Formula & Space group & Functional & Remark & Minimum lattice thermal conductivity [W/mK] \\
\hline
Co2(SO3)F2 & #62 & ML-r2SCAN+U & - & 1.32 \\
As2Pd12Ru3Au & #12 & ML-DFT-r2SCAN & probably metallic, and in good metals electrons carry most of the heat & 0.826 \\
ZrSn6 & Fm-3m & ML-DFT-r2SCAN & probably metallic, and in good metals electrons carry most of the heat & 0.448 \\
AlZr4N3 & P63/mmc & ML-DFT-r2SCAN & probably metallic, and in good metals electrons carry most of the heat & 1.57 \\